These calculated values have been blurred a little, so none is exact

* 2H-MoS2 (P63/mmc), C on S's site next to C on S's site: approximate HSE06 binding energy (> 0 is attractive) for p-type limit, EF = Ev 0.7 eV
* 4H-SiC (P63mc), Sc on Si's site next to a vacancy of Si: approximate HSE06 (remark: Sc_Si–v_Si(0) can rearrange into a lower defect; the host may rearrange around Sc_Si–v_Si(0); Sc_Si–v_Si can rearrange into a lower defect; v_Si can rearrange into a lower defect) binding energy (> 0 is attractive) for (Sc(Si)–V(Si))× formed from Sc(Si)× + V(Si)× 1.06 eV
* diamond (C), H-Mg pair (H(i)–Mg(C)): approximate HSE06 binding energy (> 0 is attractive) for n-type limit, EF = Ec 0.17 eV
* o-HfO2 (Pca21), Y-C pair (YHf–CO): approximate HSE06 binding energy (> 0 is attractive) for (C(O)–Y(Hf))′ formed from C(O)× + Y(Hf)′ -0.42 eV
* diamond-cubic Ge (Fd-3m), Si-As pair (SiGe–AsGe): approximate HSE06 binding energy (> 0 is attractive) for p-type limit, EF = Ev 0.22 eV
* diamond cubic Si, Zn-B pair (ZnSi–BSi): approximate HSE06 binding energy (> 0 is attractive) for n-type limit, EF = Ec -0.92 eV
* zinc-blende GaAs (F-43m), Zn-As pair (ZnGa–AsGa): approximate HSE06 binding energy (> 0 is attractive) for (As(Ga)–Zn(Ga))′ formed from As(Ga)× + Zn(Ga)′ 0.29 eV
* alpha-quartz SiO2 (P3221), N on O's site next to interstitial F: approximate HSE06 (remark: N_O–F_i can rearrange into a lower defect; F_i can rearrange into a lower defect) binding energy (> 0 is attractive) for EF = Ev + Eg/2 0.43 eV
* MgO (Fm-3m), B on Mg's site next to Sc on Mg's site: approximate HSE06 binding energy (> 0 is attractive) for (B(Mg)–Sc(Mg))•• formed from B(Mg)• + Sc(Mg)• -0.03 eV
* CuAu-type InGaAs2, C-Be pair (CAs–BeGa), modeled as an ordered alloy: approximate HSE06 binding energy (> 0 is attractive) for p-type limit, EF = Ev -0.38 eV
* wurtzite BeO, F-F pair (FO–FO): approximate HSE06 (remark: F_O–F_O(-4) may not be converged; the host may rearrange around F_O–F_O(-4); some electrons of F_O(-3) may be the host's own) binding energy (> 0 is attractive) for (F(O)–F(O))′′′′ formed from F(O)′′′ + F(O)′ 1.2 eV
* β-Ga2O3 (C2/m), Sn-Cl pair (SnGa–ClO): approximate HSE06 binding energy (> 0 is attractive) for neutral defects -0.98 eV